| crystal | symmetry | system | method | result |
|---|---|---|---|---|
| Ti6AlC4 | Cmcm | - | ML-DFT (r2SCAN) | transverse sound speed 5.6 km/s |
| monoclinic MgCr₂O₁₀As₂ | #7 | - | ML-r²SCAN+U | longitudinal sound speed 6.9 km/s |
| monoclinic Cs₂Y₆Te₃S | #12 | - | ML-r²SCAN+rVV10 | interband ε2 (0.5 eV) 37 |
| C3H5N2NaO4S | P21/c | - | ML-r²SCAN+rVV10 | Poisson ratio 0.29 |
| TiNb2O6 | C2 | at 300 K | ML-r²SCAN+U | lattice thermal diffusivity 2.5 mm²/s |
| tetragonal RhRu₂La₅ | #140 | - | ML-DFT (r2SCAN) | interband ε2 (1 eV) 47 |
| SrTi2N3 | Immm | - | ML-DFT (r2SCAN) | resistivity times mean free path along worst axis 29 ×10⁻¹⁶ Ω m² |
| monoclinic C₂₀H₁₄Br₂ | #14 | - | ML-r²SCAN + spin-orbit coupling | r2SCAN gap with the coupling 2.4 eV |
| monoclinic GdRbBr₃ | #12 | - | ML-r²SCAN+rVV10 and r²SCAN | electron Frohlich coupling 7 |
| tetragonal BeCd₄S₅ | #82 | - | ML-r²SCAN + spin-orbit coupling | conduction spin splitting coefficient α 0.059 eV Å |
| RhAuGe | Pnma | - | ML-DFT (r2SCAN) | elastic constant (C11) 209 GPa |
| orthorhombic PtNi₁₂B₅ | #71 | - | ML-DFT (r2SCAN) | resistivity times mean free path along best axis 14 ×10⁻¹⁶ Ω m² |
| CaAu4Si | Cmcm | - | ML-DFT (r2SCAN) | width of hyperbolic range 0.00 eV |
| Y12Co5Te | Immm | - | ML-DFT (r2SCAN) | density 5.5 g/cm³ |
| tetragonal Y₃Ca₃N₅ | #122 | at 300 K | ML-DFT (r2SCAN) | heat capacity weighted anharmonic linewidth percent of frequency 2.4 |
| AlAs0.6875Sb0.3125/In0.6875Al0.3125As on In0.6875Al0.3125As(110) | - | - | ML-HSE06 + spin-orbit coupling | predicted first layer's gap 1.5 eV |